ML-r2SCAN predicts that Si0.66Al0.24Zn0.1O1.78 glass (remark: a learned potential made the glass) has a static k value of 5.1.

ML-r2SCAN gives Co0.57C0.43 glass (2.631 g/cc) (remark: a learned potential made the glass) a static k value of 16.